Surrogate-model predictions

monoclinic ZrO2, Sr atom occupying a Zr lattice site paired with C at an interstitial site by ML-estimated HSE06 hybrid DFT => binding energy Eb for neutral pair from neutral constituents (positive = bound) 4.51 eV